# Values estimated by a neural network for materials that may not exist

formula & space group & system & method & dissolution energy from the elemental solute [eV] \\
\hline
Hf & P63/mmc & dilute Te solute & ML-r²SCAN & -0.29 \\